Learned estimates of DFT results for possibly hypothetical materials.

We ran ML-r2SCAN+rVV10 on Au1 Ba2 Ge2 Zn1 (No. 187) and found that its E_f is -0.67 eV per atom.
When the Si (110)–V3Ir interface, with interfacial Ag is calculated with ML-DFT-r2SCAN, the interface energy E_int is 0.87 J m-2.
We ran ML-DFT-r2SCAN on an isolated Sb impurity in fcc Pd and found that its enthalpy of solution from the pure element is -1.73 eV.
We ran ML-DFT-r2SCAN on the CdS (000-1)–RhIn interface and found that its interface energy E_int is 0.72 J m-2.
When KTlSe (P4/nmm) is calculated with ML-r2SCAN+rVV10, the E_f is -0.88 eV per atom.
When the (100) surface of Cs2Mg(CS3)2·4H2O (P21/c) (from the bulk band edges) is calculated with ML-r2SCAN+rVV10, the VBM depth below vacuum is 5.21 eV.
When the Ag interstitial (Ag_i) in Li3 N3 Re1 (No. 14) is calculated with an ML model of the study of a defect (r2SCAN, against HSE06's band edges) (remark: further charges may be stable), the defect formation energy at mid-gap under the most favorable growth conditions is 2.48 eV.
When O on Sb's site in BaMg2Sb2 (P-3m1) is calculated with ML-r2SCAN+rVV10 with HSE06 band edges (remark: further charges may be stable), the acceptor ionization energy (0/−) is 1.25 eV.